rhombohedral Rb<sub>3</sub>Tl<sub>3</sub>MgCl<sub>8</sub> (R-3m); ML-r2SCAN+U+rVV10; electron effective mass 0.69 m_e
orthorhombic Sr<sub>2</sub>MnAsP (Pnma); ML-r2SCAN+rVV10; electron effective mass 0.74 m_e
monoclinic Tl<sub>2</sub>Y<sub>2</sub>TiSe<sub>6</sub> (C2/m); ML-r2SCAN+rVV10; electron effective mass 2.20 m_e
Si10H8O4N6 (P-1); ML-r2SCAN+rVV10; electron effective mass 1.92 m_e
tetragonal RbMgH<sub>2</sub>F (P4/nbm); ML-DFT (r2SCAN); electron effective mass 0.47 m_e
Ta3SeI6Cl (P3m1); ML-r2SCAN+rVV10; electron effective mass 1.73 m_e
monoclinic K<sub>2</sub>Nb<sub>3</sub>Cl<sub>9</sub> (C2/m); ML-r2SCAN+rVV10; electron effective mass 16.6 m_e
monoclinic Na<sub>3</sub>LaY<sub>2</sub>Te<sub>6</sub> (C2/m); ML-DFT (r2SCAN); electron effective mass 0.51 m_e
monoclinic CaGe<sub>3</sub>Te<sub>4</sub> (Pm); ML-r2SCAN+rVV10; electron effective mass 0.240 m_e
triclinic MgS<sub>2</sub>O<sub>5</sub> (P-1); ML-DFT (r2SCAN); electron effective mass 3.2 m_e
orthorhombic DyCoO<sub>3</sub> (dysprosium cobaltite) (Pnma); ML-r2SCAN+U; electron effective mass 1.40 m_e
tetragonal MgZnCu<sub>4</sub>Ge<sub>2</sub>S<sub>8</sub> (I-4); ML-r2SCAN+rVV10; electron effective mass 0.225 m_e
monoclinic Be<sub>2</sub>Ge<sub>3</sub>O<sub>8</sub> (C2/m); ML-DFT (r2SCAN); electron effective mass 0.39 m_e
trigonal Cs<sub>3</sub>LiMo<sub>2</sub>O<sub>8</sub> (P-3m1); ML-DFT (r2SCAN); electron effective mass 6.9 m_e
monoclinic GdSiBO<sub>5</sub> (P2<sub>1</sub>/c); ML-DFT (r2SCAN); electron effective mass 34 m_e
KNa2VSe4 (I-42m); ML-r2SCAN+rVV10; electron effective mass 1.49 m_e
tetragonal La<sub>3</sub>PaS<sub>7</sub> (P4<sub>2</sub>/mmc); ML-r2SCAN+rVV10; electron effective mass 4.1 m_e
Ba2Pa3Ti2VO16 (Cmc21); ML-DFT (r2SCAN); electron effective mass 12.3 m_e
C12H19NO3 (P1); ML-r2SCAN+rVV10; electron effective mass 6.9 m_e
monoclinic BaMgSn<sub>2</sub>Se<sub>6</sub> (C2/m); ML-DFT (r2SCAN); electron effective mass 0.47 m_e
orthorhombic EuTaSnWF<sub>11</sub> (Imm2); ML-r2SCAN+U; electron effective mass 6.0 m_e
tetragonal K<sub>2</sub>Mg<sub>2</sub>SbP (P4mm); ML-r2SCAN+rVV10; electron effective mass 0.261 m_e
monoclinic Na<sub>2</sub>K<sub>3</sub>PuO<sub>6</sub> (C2/m); ML-DFT (r2SCAN); electron effective mass 19.8 m_e
trigonal MnZrO<sub>3</sub> (P-3); ML-r2SCAN+U+rVV10; electron effective mass 2.36 m_e